Estimated by a model fitted to DFT

formula & space group & case & functional & remark & result \\
\hline
wurtzite GaN & - & substitutional Sr on the Ga site adjacent to substitutional Sc on the Ga site & estimated HSE06 & shallow levels aren't counted & E(0/-1) − E_VBM 0.68 eV \\
wurtzite ZnO & P63mc & I at a site normally held by O and substitutional K on the Zn site on neighbouring sites & estimated HSE06 & - & Fermi-level-dependent binding energy at the valence band's top 1.84 eV \\
zinc-blende CdTe & - & F_i defect and substitutional Sb on the Cd site side by side & ML-HSE06 & - & binding energy (positive if they attract) (between neutral defects) 1.77 eV \\
wurtzite BeO & - & first-neighbour pair formed by one N atom in place of a host O atom and an empty Be lattice site & ML-HSE06 & - & energy released by the reaction N_O(0) + v_Be(-2) → N_O–v_Be(-2) 0.46 eV \\
HfSiO4 & I41/amd & Sc_int^+1, zircon-type & surrogate HSE06 & - & kinetic barrier to long-range diffusion 0.3 eV \\
4H-SiC & - & Cl on Si's site next to O on C's site & estimated HSE06 & - & reaction energy gain for Cl_Si(+1) + O_C(+2) → Cl_Si–O_C(+3) 0.68 eV \\
wurtzite AlN & - & vacancy-mediated As_N (V_N partner) [+3] & estimated r2SCAN & - & hopping barrier for long-range diffusion 3.21 eV \\
GeO2 & - & 0 state of Fe(i), rutile & surrogate r2SCAN & - & rate-limiting migration barrier 0.38 eV \\
bulk 2H-WSe2 & - & complex of P substituting for W and Si on the W site & ML-HSE06 & shallow levels aren't counted & transition level above valence band (-1/-2) 0.91 eV \\
ZnTe & F-43m & Au migration by the interstitial mechanism, zinc-blende, charge +1 & ML-estimated r2SCAN & - & energy barrier for diffusion (excluding formation) 0.37 eV \\
beta-Si3N4 & - & substitutional Mn on the Si site next to the Al_Si substitutional defect & ML-predicted HSE06 & - & binding energy (positive if they attract) (Al_Si(0) + Mn_Si(+1) → Al_Si–Mn_Si(+1)) 0.23 eV \\
cubic Sc2O3 & - & substitutional Hf on the Sc sublattice paired with Se in place of one O atom & ML-predicted HSE06 & - & binding energy of the pair in charge state +1 0.1 eV \\
alpha-Al2O3 & R-3c & nearest-neighbour pair of a single Sc atom replacing Al and Zr at a site normally held by Al & surrogate HSE06 & - & binding energy for Sc_Al(0) + Zr_Al(+1) → Sc_Al–Zr_Al(+1) 0.15 eV \\
orthorhombic Si2N2O & - & V_N vacancy beside lanthanum replacing a silicon atom & ML-estimated HSE06 & - & binding energy of the pair in charge state +2 3.57 eV \\
Hf0.5Zr0.5O2 in hafnia's polar orthorhombic form, with Hf and Zr in alternate (001) planes & - & In_Hf-Li_Zr pair & ML-HSE06 & shallow levels aren't counted & transition level above valence band (-2/-4) 1.91 eV \\
bixbyite In2O3 & - & N on O's site next to Sc on In's site & ML-predicted HSE06 & - & binding energy of the +4 complex 0.15 eV \\
2H-MoS2 & P63/mmc & Ba_Mo substitutional defect paired with a single Mo vacancy at nearest-neighbour distance & ML-estimated HSE06 & - & E_B (neutral) 3.01 eV \\
monoclinic ZrO2 & - & interstitial Cu next to interstitial Na & ML-estimated HSE06 & - & stabilization energy of the pair in Cu_i(+2) + Na_i(+1) → Cu_i–Na_i(+3) -0.21 eV \\
zinc-blende GaAs & F-43m & complex of B in place of one Ga atom and Ti replacing a Ga atom & ML-predicted HSE06 & shallow levels aren't counted & +1/0 thermodynamic level below the CBM 0.74 eV \\
monoclinic HfO2 & - & single Cu interstitial directly beside Na occupying one Hf site & estimated HSE06 & shallow levels aren't counted & energy of the +1/0 transition below the conduction band bottom 4.93 eV \\
La2O3 & - & +2 state of Zr atom at an interstitial site, hexagonal & ML-r2SCAN & - & long-range migration barrier 1.62 eV \\
zinc-blende InP & - & Ba_In-Na_i complex & ML-predicted HSE06 & shallow levels aren't counted & depth of the +1/0 level below the CBM 1.31 eV \\
bixbyite Y2O3 & - & Cu atom at an interstitial site next to interstitial Cu & ML-HSE06 & shallow levels aren't counted & transition level below conduction band (+3/+2) 3.81 eV \\
BAs & F-43m & N interstitial in the -3 charge state, zinc-blende & ML-estimated HSE06 & - & migration barrier 1.99 eV \\